Learned estimates of DFT results for materials that may not exist:

[ML-r2SCAN] Sr2Pt5Ga5 (Pmmm, no. 47): highest plasma frequency = 6.26 eV
[ML-r2SCAN] Cr2CoPd9 (P4/mmm, no. 123): rms Fermi velocity = 2.61 ×10⁵ m/s
[ML-r2SCAN+rVV10] Te13H6Br2ClAu2O3Re (P-1, no. 2): density = 5.97 g/cm³
[ML-r2SCAN] SrCa2B8Pt (R-3m, no. 166): permittivity at 633 nm (ε1) = 7.5
[ML-r2SCAN+rVV10] RbK2InAs2 (Pbcm), at 300 K: lattice thermal diffusivity = 0.56 mm²/s
[ML-HSE06] KPrF4 (Pnma, no. 62) (remark: 4f levels left out): predicted least direct gap = 9.31 eV
[ML-r2SCAN] Sc2In(AsO4)3 (Imma): strongest infrared line's intensity = 2550 km/mol
[ML-r2SCAN+rVV10] CaSn3S4 (Cmmm, no. 65): predicted least direct gap = 0.14 eV
[ML-r2SCAN] NbPd5Ag2 (I4/mmm, no. 139): wavelength (dip in reflectance) = 493 nm
[ML-r2SCAN] MgBaRuIr (F-43m, no. 216): interband ε2 (0.75 eV) = 29.7
[ML-r2SCAN] Hf6Zn14Cu5Ni2Rh2 (Cmcm, no. 63): absorption of a small sphere in water (400 to 700 nm) = 16.7 μm²/μm³
[ML-r2SCAN+rVV10 and r2SCAN] Cs2HgSnS4 (P3m1): hole polaron mass = 4.1 m_e
[ML-r2SCAN shifted to the HSE06 gap] BaCuTeO6 (P312, no. 149): birefringence at long wavelengths = 0.33
[ML-r2SCAN] Tb4Al3Fe2 (R-3m, no. 166) (remark: 4f moments left out): lead of parallel spins over the best other order = -19 meV per magnetic atom
[ML-r2SCAN+rVV10 shifted to the HSE06 gap] C14H17N5O (P-1, no. 2): Abbe number = 18.1
[ML-r2SCAN] LaNbGe (P4/nmm, no. 129): volume = 23.6 Å³ per atom
[ML-r2SCAN shifted to the HSE06 gap] KMgP3O9 (P212121, no. 19): efficiency of an ideal solar cell 0.5 μm thick by direct absorption = 0.0 %
[ML-r2SCAN] Tl2MgMoSe6 (Fm-3m, no. 225), at 300 K: tunnelling percent of conductivity = 22.6
[ML-r2SCAN+U] CuInCrO4 (P4122, no. 91): elastic constant (C13) = 138 GPa
[ML-HSE06] Ca2CoZrO6 (P21/c, no. 14): predicted least direct gap = 2.77 eV
[ML-r2SCAN] La8MnSb13Rh15 (P4mm): Poisson ratio = 0.334
[ML-r2SCAN] Sc2TaMnSi2 (P-4m2, no. 115): states at Fermi level with spin-orbit coupling = 0.495 per eV per atom
[ML-r2SCAN+rVV10] (10-2) MgSb2S4 surface (C2/m, no. 12): tensile surface stress averaged over directions = 0.17 N/m
[ML-r2SCAN+U] Cu2NiF6 (Pca21, no. 29): transverse sound speed = 2.53 km/s
[ML-r2SCAN] Ti19GaAs12 (P2/c): highest plasma frequency = 2.11 eV
[ML-r2SCAN] SmNi4Ti2 (I4/mcm, no. 140): elastic constant (C44) = 41.4 GPa
[ML-r2SCAN+rVV10] Pb3AsSe4Br (P63mc, no. 186): widest phonon gap = 42 cm-1
[ML-r2SCAN] Y7Nb2Al7In3 (P-3, no. 147): states at the Fermi level = 0.557 per eV per atom
[ML-r2SCAN] Sc2WC3 (Cmce, no. 64): cohesive energy with spin-orbit coupling = 6.94 eV/atom
[ML-r2SCAN+U and HSE06] Al2TiPO6 (R3, no. 146): strongest infrared line's intensity = 2283 km/mol
[ML-r2SCAN] CaMg4Sn8 (Cmcm): highest plasma frequency = 5.61 eV
[ML-r2SCAN] Y4Sc2P3Se2S (Cmm2, no. 35): absorption of a small sphere in water (400 to 700 nm) = 10.7 μm²/μm³